Estimates, from a fitted model

For each compound: ML-estimated volume per atom [Å³]; ML-estimated highest zone-center phonon frequency [cm^-1]; ML-estimated thermal conductivity [W/(m K)]; ML-estimated heat of formation [eV/atom]
SiTeIr = 19.0 460 10.4 -0.50
LiP2H5CO6 = 10.2 2600 1.96 -1.51
NaCa4(BN2)3 (space group Im-3m) = 13.5 1700 4.05 -1.24
DyPrK4 = 58 140 13.6 0.08
Ta3Zn3C6S2O12 = 15.6 1600 2.25 -1.62
GaRh2.4Au1.6 (space group P213) = 14.7 230 26.9 -0.28
EuScCuO3 (space group Cmcm) = 13.4 610 2.73 -2.93
Ag3TcC4N4O2 = 17.3 2200 1.23 0.03